ML-r²SCAN, quasi-harmonic to first order gives Sn₃CdHfP₂O₁₁ (C2/c) a r2SCAN-calculated average linear thermal expansivity at T = 300 K of 9.8 ppm/°C.